a (112)-oriented AlBiSb₂ surface (space group P4̄m2) (from the bulk band edges) was studied in ML-DFT-HSE06, where its ionisation energy equals 4.75 eV.